Estimates, from a fitted model

# ML-estimated hardness [GPa]; ML-estimated shear modulus [GPa]; ML-estimated bulk modulus B [gigapascals]
V$_2$S$_5$ (vanadium pentasulfide): 3.2 24.9 41
ZrTa$_2$O$_7$: 9 93 170
Co$_5$B$_2$Pt$_5$: 6.0 83 250
Ag3Ge (space group Pmmn): 3.2 28.6 100
Fe$_5$GeB$_2$: 11 97 190
Ni$_{0.7}$Cr$_{0.3}$: 2.7 102 200
AlSiMo$_2$: 11 104 200
HfNbTaIrZrC$_5$: 16 153 270
CoNb: 11 81 220
ZrB$_4$: 30 198 230
RbP (rubidium monophosphide): 1.4 9.1 19
HfNb0.9Cr0.1TaTiZrC5: 28 188 250
Zr$_{0.7}$V$_{0.3}$C: 29 173 230
KSrCeSe$_3$: 1.5 18.0 33
Mn$_{2.107}$Rh$_{0.043}$Ir$_5$B$_2$: 6.7 108 260
Ta$_{0.98}$Re$_{0.02}$: 1.6 72 200
K$_2$W$_5$O$_{16}$: 6.5 54 100
Sc$_3$Si$_{0.5}$B$_{1.5}$Rh$_5$: 12 89 200
orthorhombic BaSmAgSe$_3$ (space group Pnma, no. 62): 1.8 25.4 47
FeMo: 10 97 250
CrHoS: 5.2 55 90
AlMnCoB$_2$: 10 116 170
Hf$_{0.29}$Zr$_{0.71}$B$_2$: 20 239 240
NbZrTaHfC5Ni: 16 152 260